Surrogate-model predictions

At the ML-predicted r2SCAN+rVV10 level, Ta<sub>4</sub>N<sub>5</sub> (100) on top of ThNi<sub>2</sub> (10-11) shows a work of separation of 2.61 J/m². According to ML-predicted r2SCAN+rVV10, BaCu<sub>2</sub>O<sub>2</sub> (001) on top of Pb<sub>2</sub>ZrTiO<sub>6</sub> (100) [perovskite (110)] has a work of separation of 1.31 J/m². According to ML-predicted r2SCAN+rVV10, PdCoO<sub>2</sub> (01-15) on top of LaCuO<sub>2</sub> (01-12) (remark: this method failed a lab check: work of separation) has a work of separation of 1.25 J/m². At the ML-predicted r2SCAN+rVV10 level, SrTl (111) on top of HfSiO<sub>4</sub> (100) (remark: this method failed a lab check: work of separation) shows a work of separation of 0.97 J/m². According to ML-predicted r2SCAN+rVV10, V<sub>2</sub>AlC (10-10) on top of Ta<sub>2</sub>O<sub>5</sub> (110) (remark: this method failed a lab check: work of separation) has a work of separation of 1.35 J/m². According to ML-predicted r2SCAN+rVV10, Pt<sub>3</sub>Si (11-1) on top of Tl<sub>2</sub>O (0001) (remark: this method failed a lab check: work of separation) has a work of separation of 1.21 J/m². According to ML-predicted r2SCAN+rVV10, Sn (110) on top of RuGa<sub>2</sub> (001) (remark: this method failed a lab check: work of separation) has a work of separation of 2.1 J/m². At the ML-predicted r2SCAN+rVV10 level, La (001) on top of Ti-terminated TiB<sub>2</sub> (0001) (remark: this method has passed no lab check, and failed one on pairs that react) shows a work of separation of 2.63 J/m². At the ML-predicted r2SCAN+rVV10 level, hexagonal Co (0001) on top of LaGa<sub>2</sub> (0001) shows a work of separation of 3.47 J/m². At the ML-predicted r2SCAN+rVV10 level, NdPt<sub>2</sub> (111) on top of LaBr<sub>3</sub> (10-10) (remark: this method failed a lab check: work of separation) shows a work of separation of 0.87 J/m². At the ML-predicted r2SCAN+rVV10 level, Sr<sub>2</sub>Ru<sub>3</sub>O<sub>10</sub> (10-1) on top of FePd (001) shows a work of separation of 5.11 J/m². At the ML-predicted r2SCAN+rVV10 level, Ti<sub>5</sub>Te<sub>4</sub> (100) on top of Cs<sub>2</sub>PtC<sub>2</sub> (10-10) (remark: this method failed a lab check: work of separation) shows a work of separation of 0.31 J/m². At the ML-predicted r2SCAN+rVV10 level, Pnma NiSi(111) on Pm-3m K3AuO(110) (remark: this method failed a lab check: work of separation) shows a work of separation of 0.87 J/m². At the ML-predicted r2SCAN+rVV10 level, Cu (100) on top of Ir (111) shows a work of separation of 4.21 J/m². According to ML-predicted r2SCAN+rVV10, MgTe<sub>2</sub> (100) on top of CdAs<sub>2</sub>O<sub>6</sub> (10-12) has a work of separation of 1.01 J/m². At the ML-predicted r2SCAN+rVV10 level, Nb<sub>3</sub>Sn (110) on top of cubic C (110) (remark: this method failed a lab check: work of separation) shows a work of separation of 5.15 J/m². According to ML-predicted r2SCAN+rVV10, Sm (0001) on top of ScPt<sub>3</sub> (111) has a work of separation of 3.63 J/m². According to ML-predicted r2SCAN+rVV10, Sn<sub>2</sub>S<sub>3</sub> (001) on top of XeF<sub>3</sub> (10-1) has a work of separation of 0.2 J/m². According to ML-predicted r2SCAN+rVV10, P4/mmm Ba2Nb5O9(001) on Ibam SiSe2(110) (remark: this method failed a lab check: work of separation) has a work of separation of 0.68 J/m². At the ML-predicted r2SCAN+rVV10 level, hexagonal C (0001) on top of BaMoO<sub>3</sub> (111) shows a work of separation of 1.43 J/m². At the ML-predicted r2SCAN+rVV10 level, C2/m Pt3Si(10-1) on Im-3m Ta(110) shows a work of separation of 4.89 J/m². According to ML-predicted r2SCAN+rVV10, ZrRu (110) on top of K<sub>2</sub>Se (111) (remark: this method failed a lab check: work of separation) has a work of separation of 0.86 J/m². At the ML-predicted r2SCAN+rVV10 level, Cu (100) on top of SnSe (100) (Pnma) (remark: this method failed a lab check: work of separation) shows a work of separation of 1.2 J/m². At the ML-predicted r2SCAN+rVV10 level, P63/mmc Hf (0001) grown on Pnma LaCrO3 (001) (remark: this method failed a lab check: work of separation) shows a work of separation of 3.87 J/m². At the ML-predicted r2SCAN+rVV10 level, Fm-3m HoTe(100) on I4/mmm Th2N2Te(103) (remark: this method failed a lab check: work of separation) shows a work of separation of 1.07 J/m². According to ML-predicted r2SCAN+rVV10, Ibam SiS2(100) on P63/mmc BaNiO3(10-10) has a work of separation of 0.17 J/m². According to ML-predicted r2SCAN+rVV10, ScB<sub>12</sub> (110) on top of Lu<sub>2</sub>O<sub>3</sub> (110) (remark: this method failed a lab check: work of separation) has a work of separation of 2.84 J/m². At the ML-predicted r2SCAN+rVV10 level, Cu<sub>3</sub>Sn (100) on top of ThO<sub>2</sub> (111) (remark: this method failed a lab check: work of separation) shows a work of separation of 0.65 J/m². According to ML-predicted r2SCAN+rVV10, Hf (10-11) on top of orthorhombic perovskite BaTiO<sub>3</sub> (010) (remark: this method failed a lab check: work of separation) has a work of separation of 2.7 J/m². According to ML-predicted r2SCAN+rVV10, tetragonal MoO<sub>2</sub> (101) on top of MoN (11-20) has a work of separation of 3.69 J/m². According to ML-predicted r2SCAN+rVV10, SrAg<sub>5</sub> (0001) on top of PrMg (110) has a work of separation of 1.84 J/m². According to ML-predicted r2SCAN+rVV10, Cu<sub>2</sub>GeS<sub>3</sub> (010) on top of BaF<sub>2</sub> (111) has a work of separation of 0.57 J/m².